ML estimates for real and hypothetical materials:

indium rhodium fluoride (InRhF$_{4}$) in C2/c by ML-r²SCAN+U and PBEsol+U → sub-gap reflectivity R 0.131
As2TeS2 in P-1 by ML-r²SCAN and r²SCAN+rVV10 → sub-gap reflectivity R 0.253
strontium tin tungsten oxide (Sr$_{2}$SnWO$_{6}$) in R$\bar{3}$ by ML-PBEsol+U → sub-gap reflectivity R 0.174
Ag2BaSnS4 in I-4 by ML-r²SCAN → sub-gap reflectivity R 0.183
HgGeS in Pmn21 by ML-r²SCAN and r²SCAN+rVV10 → sub-gap reflectivity R 0.313
TiHg$_{3}$Te$_{2}$S$_{3}$ in R$\bar{3}$m by ML-r²SCAN and r²SCAN+rVV10 → sub-gap reflectivity R 0.335
Cs2RuI2F4 in I4/mmm by ML-r²SCAN and r²SCAN+rVV10 → sub-gap reflectivity R 0.086
(ClF6)(BF4) in P4/n by ML-HSE → sub-gap reflectivity R 0.0313
Co$_{2}$Ni$_{4}$H$_{3}$Au$_{3}$O$_{12}$ in P$\bar{4}$b2 by ML-HSE → sub-gap reflectivity R 0.154
BaPt(TaO$_{4}$)$_{2}$ in C2/m by ML-HSE → sub-gap reflectivity R 0.111
Ba$_{3}$Tl$_{4}$Ge$_{4}$Te$_{11}$Se$_{6}$ in C2/c by ML-r²SCAN and r²SCAN+rVV10 → sub-gap reflectivity R 0.252
nickel(II) metaphosphate in C2 by ML-r²SCAN and r²SCAN+rVV10 → sub-gap reflectivity R 0.0650
K2ZrSi2O7 in C2/c by ML-HSE → sub-gap reflectivity R 0.0650
cesium chromium nickel bromide (Cs$_{6}$Cr$_{2}$Ni$_{3}$Br$_{18}$) in P4/m by ML-r²SCAN+U+rVV10 and HSE06 → sub-gap reflectivity R 0.095
Y$_{2}$Hf$_{2}$TeSeO$_{5}$ in R32 by ML-HSE → sub-gap reflectivity R 0.162
ZnSbO$_{3}$ in P2$_{1}$/m by ML-r²SCAN → sub-gap reflectivity R 0.136
calcium nickel nitride (Ca$_{2}$NiN$_{4}$) in Imma by ML-r²SCAN+U → sub-gap reflectivity R 0.244
MgMn3S4 in P1 by ML-HSE → sub-gap reflectivity R 0.137
magnesium scandium cadmium sulfide (Mg$_{7}$Sc$_{2}$Cd$_{2}$S$_{12}$) in Pc by ML-r²SCAN and r²SCAN+rVV10 → sub-gap reflectivity R 0.138
Cs2TbVBr8 in Fm-3m by ML-r²SCAN+U and HSE06 → sub-gap reflectivity R 0.084
BaNbPb3O6F7 in Amm2 by ML-r²SCAN → sub-gap reflectivity R 0.105
Hf$_{4}$H$_{6}$MnO$_{6}$ in P2$_{1}$/c by ML-r²SCAN+U+rVV10 and HSE06 → sub-gap reflectivity R 0.137
ordered Mg$_{0.5}$Cd$_{0.5}$S$_{0.25}$Se$_{0.75}$ in C2 by ML-r²SCAN and r²SCAN+rVV10 → sub-gap reflectivity R 0.146
lanthanum tin zirconium sulfide (La$_{2}$SnZrS$_{6}$) in P2$_{1}$/c by ML-HSE → sub-gap reflectivity R 0.234
Na$_{5}$AuO$_{2}$Se in Cm by ML-HSE → sub-gap reflectivity R 0.087
PbC$_{2}$O$_{2}$N$_{2}$H$_{6}$I$_{2}$ in P$\bar{1}$ by ML-HSE → sub-gap reflectivity R 0.102
La3PrTi6O18 in C2/c by ML-r²SCAN → sub-gap reflectivity R 0.156
rubidium zinc fluoride (Rb$_{2}$ZnF$_{5}$) in P4/mmm by ML-r²SCAN and HSE06 → sub-gap reflectivity R 0.0407
MoAl2SeO8 in I4/mmm by ML-HSE → sub-gap reflectivity R 0.135
Nd$_{2}$Hf$_{2}$O$_{5}$S$_{2}$ in I4/mmm by ML-r²SCAN → sub-gap reflectivity R 0.140
Y$_{2}$TeO$_{2}$ in Immm by ML-r²SCAN and r²SCAN+rVV10 → sub-gap reflectivity R 0.175
lithium niobium oxide (LiNb$_{7}$O$_{12}$) in P2$_{1}$/c by ML-HSE → sub-gap reflectivity R 0.272